## O in Al at 550 K
ML-DFT-r2SCAN results
free energy of segregation to grain boundaries: -0.33 eV

## Au6In5Ga (Immm)
ML-DFT-r2SCAN results
plasma frequency: 7.92 eV

## Y2PbSc2 (P4/mbm), (201) face
ML-DFT-r2SCAN results
work function: 3.41 eV

## Au(110) [Fm-3m] deposited on CaS(100) [Fm-3m]
ML-r²SCAN+rVV10 results
remark: this method failed a lab check
work of separation: 1.03 J/m²

## CoAl(110)/Al2SiO5(001) (andalusite type) interface
ML-r²SCAN+rVV10 with HSE06 band edges results
electron barrier: 3.51 eV

## Nd2Fe2O3Te2 (Pccm)
ML-r²SCAN and HSE06 results
electronic permittivity: 6.52

## ordered GaSb0.125As0.875 (C2)
ML-DFT-r2SCAN results
formation energy: -0.40 eV per atom

## Sr2Mg3S5 (I4/mmm)
ML-DFT-r2SCAN results
estimated band gap: 2.45 eV

## Ca3Ga3Si2SbO14 (P21/m), (10-1) surface
ML-DFT-PBEsol results
surface energy: 1.00 J/m²

## Ca0.5Pb0.5Zr0.5Hf0.5O3/NaNb0.25Ta0.75O3, strained to CaZr0.75Ti0.25O3 (001)
an ML model of a dielectric-dependent hybrid+SOC results
remark: this method failed a lab check
hole barrier from the first layer into the second: 1.12 eV

## LiAl2Zn4CuSe8 (Pmm2)
ML-DFT-HSE06 results
estimated band gap: 2.28 eV

## glassy Si0.66Zr0.23Bi0.11O1.945
ML-DFT-r2SCAN results
remark: a learned potential made the glass
static dielectric constant: 7.48

## Hf2ZrSi2 (P4/mbm)
ML-DFT-r2SCAN results
formation energy: -0.86 eV per atom

## In4SnS4 (Pa-3), (111) surface
ML-DFT-r2SCAN results
surface energy: 0.55 J/m²

## Pt(110) [Fm-3m] contact on SrNb2O6(010) [P21/c]
ML-r²SCAN+rVV10 with HSE06 band edges results
remark: this method failed a lab check
electron barrier: 1.09 eV

## Zr3Ni3Ga8 (C2/m), (110) face
ML-DFT-r2SCAN results
work function: 4.36 eV